Within ML-r2SCAN with HSE06's shift, amorphous Hf₀.₄₅Zr₀.₃₁P₀.₂₄Ox (remark: a learned potential made the glass; this method failed a lab check) is found to have a predicted Tauc gap of 5.47 eV. amorphous Te₀.₈₂W₀.₁Mg₀.₀₈Ox was studied in ML-r2SCAN with HSE06's shift (remark: a learned potential made the glass; this method failed a lab check), where its predicted Tauc gap equals 3.58 eV. Within ML-r2SCAN with HSE06's shift, amorphous Al69P23Ti8 oxide (remark: a learned potential made the glass; this method failed a lab check) is found to have a predicted Tauc gap of 4.37 eV. amorphous aluminum yttrium oxynitride (Al₀.₆₅Y₀.₃₅O₀.₉₁₃N₀.₃₉₁) was studied in ML-r2SCAN with HSE06's shift (remark: a learned potential made the glass; this method failed a lab check), where its predicted Tauc gap equals 4.27 eV. Within ML-r2SCAN with HSE06's shift, amorphous Si49Ta25Sr19W7 oxide (remark: a learned potential made the glass; this method failed a lab check) is found to have a predicted Tauc gap of 4.85 eV. Within ML-r2SCAN with HSE06's shift, amorphous Pb61Al27Te12 oxide (remark: a learned potential made the glass; this method failed a lab check) is found to have a predicted Tauc gap of 3.11 eV. Within ML-r2SCAN with HSE06's shift, amorphous Se₀.₅Ag₀.₄₄As₀.₀₆ (remark: a learned potential made the glass; this method failed a lab check) is found to have a predicted Tauc gap of 0.97 eV. Within ML-r2SCAN with HSE06's shift, amorphous S₀.₅₁Hf₀.₄₉ (remark: a learned potential made the glass; this method failed a lab check) is found to have a predicted Tauc gap of 2.98 eV. amorphous Zr55Ta27Cu18 oxide was studied in ML-r2SCAN with HSE06's shift (remark: a learned potential made the glass; this method failed a lab check), where its predicted Tauc gap equals 4.44 eV. Within ML-r2SCAN with HSE06's shift, amorphous Si₀.₄₄Zn₀.₃₅W₀.₂₁Ox (remark: a learned potential made the glass; this method failed a lab check) is found to have a predicted Tauc gap of 4.54 eV. Within ML-r2SCAN with HSE06's shift, amorphous Ti83Ba17 oxide (remark: a learned potential made the glass; this method failed a lab check) is found to have a predicted Tauc gap of 4.18 eV. amorphous Si₀.₄₈Zn₀.₂₇P₀.₁₇Ba₀.₀₈Ox was studied in ML-r2SCAN with HSE06's shift (remark: a learned potential made the glass; this method failed a lab check), where its predicted Tauc gap equals 5.31 eV. Within ML-r2SCAN with HSE06's shift, amorphous Nb₀.₃₇Te₀.₃₄Ta₀.₁₉Ti₀.₁Ox (remark: a learned potential made the glass; this method failed a lab check) is found to have a predicted Tauc gap of 3.84 eV. amorphous Ge₀.₄₅Si₀.₂₉Te₀.₁₈In₀.₀₈ was studied in ML-r2SCAN with HSE06's shift (remark: a learned potential made the glass; this method failed a lab check), where its predicted Tauc gap equals 0.48 eV. Within ML-r2SCAN with HSE06's shift, amorphous Se28S72 (remark: a learned potential made the glass; this method failed a lab check) is found to have a predicted Tauc gap of 2.12 eV. Within ML-r2SCAN with HSE06's shift, amorphous Ge15Si6S48Te31 (remark: a learned potential made the glass; this method failed a lab check) is found to have a predicted Tauc gap of 1.06 eV.